To the reader: each result here is what a machine-learned model estimates the named functional would give, not a calculation or measurement. Some random noise has been added.

The ML-r2SCAN+rVV10 value of the work of separation (relaxed separated slabs minus the joined interface, per unit area, with the impurity on its preferred side) for the NiAl(110)-on-WB(110) interface carrying a sheet density of 1.3e15 carbon atoms per cm² (remark: this method has passed no lab check, and failed one on pairs that react) is 2.5 J/m².
At the ML-r2SCAN level, the separation energy per unit area (after relaxation, impurity kept on the side that minimizes the energy) for the NiAl(110)-on-Si-terminated Ti$_{3}$SiC$_{2}$(0001) interface carrying 2.2e14 hydrogen atoms per square centimetre (remark: not checked against measurements) is 2.1 J/m².
Modelling F on O's site next to interstitial Na in HfO2 (Pca21) with ML-HSE06, one finds that the pairing energy for neutral defects (positive if bound) is 0.13 eV.
The complex binding energy for neutral defects (> 0 is attractive) for the O self-interstitial neighboring a Ge-for-N substitution in sinoite (disilicon dinitride oxide), according to ML-HSE06, is about 1.7 eV.
Q: What is the ML-r2SCAN interfacial dopant segregation energy for selenium occupying one Si site at the buried interface of HfO$_{2}$-covered Si(001) (remark: an idealized interface; a learned potential made the glass)? A: about -0.90 eV.
This section concerns Au on Ga's site next to Mn on Ga's site in zinc-blende GaP (F-43m), whose binding energy of the complex for neutral pair from neutral constituents (positive if bound) in ML-HSE06 is about 0.50 eV.
For the aluminum interstitial at the buried interface of RhSi-covered Si(110) (remark: an idealized interface), ML-r2SCAN gives the minimum segregation energy (interface minus semiconductor interior, at the most favourable site) as about -2.9 eV.
Our ML-HSE06 estimate of the pair binding energy (neutral pair from neutral constituents, positive means attraction) for the (Re_Ga + Ca_Ga) complex in beta-Ga₂O₃ is 1.6 eV.
The value we adopt for the ML-HSE06 binding energy (positive if they attract) (between neutral defects) of the As_Ge–Re_Ge center in α-Ge is about 1.5 eV.
With ML-HSE06, the complex binding energy for neutral pair from neutral constituents (energy released on pairing) for the H_{O}–Fᵢ pair in alpha-Al₂O₃ (R-3c, #167) is 3.2 eV.
For the binding energy (positive if they attract) (between neutral defects) of Sb on O's site next to interstitial Cr in α-quartz SiO2 (P3221), ML-HSE06 yields 3.74 eV.
ML-HSE06 puts the binding energy for neutral defects (positive means attraction) for cobalt at an interstitial site neighboring sodium at an interstitial site in diamond cubic Si (Fd$\bar{3}$m, no. 227) at 1.0 eV.
